Ag₂K₃CsAs₂ (Pm)
functional: ML-r2SCAN+rVV10
rigidity modulus: 11.2 GPa

AlNi₁₆Y₂ (R3m)
functional: ML-r2SCAN meta-GGA
rigidity modulus: 82 GPa